Estimated by a model fitted to DFT

β-Co (111)/TaIr3 (110) / ML-predicted r2SCAN+rVV10 / work of separation: 4.4 J/m²
Hf3Ge (110)/ThTe (110) / ML-predicted r2SCAN+rVV10 / work of separation: 2.7 J/m²
MnF2 (100)/SiO2 (001) [P4_12_12] / ML-predicted r2SCAN+rVV10 / work of separation: 1.6 J/m²
Ag (001)/B-terminated VB2 (0001) (aluminium diboride structure) / ML-predicted r2SCAN+rVV10 (remark: this method has passed no lab check, and failed one on pairs that react) / work of separation: 2.4 J/m²
InTe (110)/PdHg (110) / ML-predicted r2SCAN+rVV10 / work of separation: 1.4 J/m²
SrSn (001)/Ag2O (110) / ML-predicted r2SCAN+rVV10 (remark: this method failed a lab check: work of separation) / work of separation: 2.6 J/m²
TiSi2 (010) [Cmcm]/Ti2Se (100) / ML-predicted r2SCAN+rVV10 / work of separation: 3.7 J/m²
SrTl (111)/BaCu2O2 (100) / ML-predicted r2SCAN+rVV10 (remark: this method failed a lab check: work of separation) / work of separation: 1.2 J/m²
cubic GeTe (110)/XeF2 (101) / ML-predicted r2SCAN+rVV10 / work of separation: 0.3 J/m²
VRh3 (100)/MoO3 (100) / ML-predicted r2SCAN+rVV10 (remark: this method failed a lab check: work of separation) / work of separation: 2.3 J/m²
P63/mmc Nb2GaC(10-10) on P-3m1 HfSe2(0001) / ML-predicted r2SCAN+rVV10 (remark: this method failed a lab check: work of separation) / work of separation: 0.9 J/m²
hexagonal GaN (11-20)/LaNbO4 (010) / ML-predicted r2SCAN+rVV10 / work of separation: 1.7 J/m²